Machine-learning estimates, not calculations

Calculations on NbTe4(110) on Ca4Sb2O(001) with ML-predicted r2SCAN+rVV10 (remark: this method failed a lab check: work of separation) yield a work of separation (WoS) of 0.42 J m⁻².
Calculations on Fm-3m CaO(100) on P-3m1 MgAl2C2(0001) with ML-predicted r2SCAN+rVV10 yield a work of separation (WoS) of 0.79 J m⁻².
Calculations on ScGe2(021) on Re(10-11) with ML-predicted r2SCAN+rVV10 yield a work of separation (WoS) of 4.1 J m⁻².
Calculations on AgMg(110) on a PbWO4(101) (scheelite type) substrate with ML-predicted r2SCAN+rVV10 (remark: this method failed a lab check: a work of adhesion's change between two substrates) yield an interfacial cleavage energy of 0.81 J m⁻².
Calculations on Fm-3m SrSe(100) on Pnnm PtO2(110) with ML-predicted r2SCAN+rVV10 yield a work of separation (WoS) of 1.22 J m⁻².
Calculations on Sn(100) on Li2PdO2(011) with ML-predicted r2SCAN+rVV10 (remark: this method failed a lab check: work of separation) yield a work of separation (WoS) of 0.57 J m⁻².
Calculations on PbTe(100) on CaZnF4(001) with ML-predicted r2SCAN+rVV10 yield a work of separation (WoS) of 0.32 J m⁻².
With ML-predicted r2SCAN+rVV10, we obtain for VB2(10-12) on KBiS2(10-14) (remark: this method failed a lab check: work of separation) a work of separation (WoS) of 2.28 J m⁻².